compound & symmetry & system & theory & remark & result \\
\hline
Sb$_{2}$AsS$_{2}$ & C2/m & F$_{\mathrm{S}}$, in the growth that favours it most & ML-r²SCAN+rVV10 with HSE06 band edges & further charges may be stable & defect formation energy at mid-gap 0.57 eV \\
AuGaTeSe & I2$_{1}$2$_{1}$2$_{1}$ & Bi$_{\mathrm{Se}}$ & an ML model of the study of a defect (r²SCAN+rVV10, against HSE06's band edges) & further charges may be stable & mid-gap defect formation energy in the most favourable chemical-potential limit 1.32 eV \\